Estimated by a model fitted to DFT

| Formula | Space group | System | Method | Remark | Result |
|---|---|---|---|---|---|
| InGaZnO4 | P2/m | Ba on Ga's site next to Mg on Ga's site, an ordered alloy | estimated HSE06 | - | binding energy ((Ba(Ga)–Mg(Ga))⁺² from Ba(Ga)⁺¹ + Mg(Ga)⁺¹, positive if bound) 0.53 eV |
| 4H-SiC | P63mc | S on Si's site next to interstitial Na | estimated HSE06 | - | binding energy (Fermi level at the conduction band minimum, positive if bound) 0.87 eV |
| wurtzite AlN | #186 | Sn(Al)-Ca(Al) | estimated HSE06 | - | binding energy ((Ca(Al)–Sn(Al))⁰ from Ca(Al)⁻¹ + Sn(Al)⁺¹, positive if bound) 0.53 eV |
| m-ZrO₂ | - | P(O)-F(O) | ML-HSE06 | shallow levels aren't counted | (+6/+4) defect level below the bottom of the conduction band 3.12 eV |